Estimates from a network trained on simulations for real and hypothetical materials (not first-principles results):

We ran ML-r2SCAN on BaNd₂O₆Ru (P2₁/c) (remark: without LO-TO splitting) and found that its maximum zone-center phonon frequency (no LO-TO splitting) is 658 cm^-1. We ran an ML model of a dielectric-dependent hybrid+SOC on β-Al₁.₂₅In₀.₂₅Ga₀.₅O₃/β-AlGa₀.₇₅In₀.₂₅O₃ (substrate: β-Al₀.₂₅Ga₁.₇₅O₃(2̄01)) (remark: this method failed a lab check) and found that its band offset CBM(β-AlIn₀.₂₅Ga₀.₇₅O₃) − CBM(β-Al₁.₂₅In₀.₂₅Ga₀.₅O₃) is -0.1 eV. We ran ML-r2SCAN with HSE06 band edges on Ge (100) contacted by AuCu (remark: this method failed a lab check) and found that its electron injection barrier is 0.6 eV. We ran ML-r2SCAN on Ga₄OPd₂Y (Amm2) and found that its ΔEf is -1.0 eV per atom.